{"compound": "Cd(10-10) contact to ML BiOI", "method": "ML-r2SCAN+rVV10", "work of separation without relaxation [J/m2]": 0.30}
{"compound": "amorphous Sb72Sn19Zr9 oxide", "method": "ML-DFT-r2SCAN", "remark": "a learned potential made the glass", "ε(0)": 15.1}